Machine-learning estimates, not calculations

According to ML-estimated r²SCAN+rVV10, hexagonal Na3As(0001) covered by fcc Cu(111) (remark: this method failed a lab check: work of separation) has a work of separation of 0.88 J/m^2.
According to ML-estimated r²SCAN+rVV10, cubic ZrRh3(110) covered by hexagonal Zr5Ge3(10-10) has a work of separation of 4.94 J/m^2.
At the ML-estimated r²SCAN+rVV10 level, I41/amd Mo2N(101) on Pnnm CaCl2(110) (remark: this method failed a lab check: work of separation) shows a work of separation of 0.92 J/m^2.
At the ML-estimated r²SCAN+rVV10 level, tetragonal Cu2CdSnS4(001) covered by tetragonal BaSrTi2O6(110) [perovskite (100)] shows a work of separation of 0.88 J/m^2.
At the ML-estimated r²SCAN+rVV10 level, Pm-3m Ti3AlC(100) on R-3 CaPtF6(11-20) (remark: this method failed a lab check: work of separation) shows a work of separation of 3.79 J/m^2.
At the ML-estimated r²SCAN+rVV10 level, cubic RbBr(100) covered by fergusonite GdNbO4(110) shows a work of separation of 0.71 J/m^2.
At the ML-estimated r²SCAN+rVV10 level, hexagonal Co(10-11) covered by bcc W(100) shows a work of separation of 4.96 J/m^2.
At the ML-estimated r²SCAN+rVV10 level, orthorhombic BaSiO3(001) covered by PbFCl-type BaHCl(001) shows a work of separation of 0.56 J/m^2.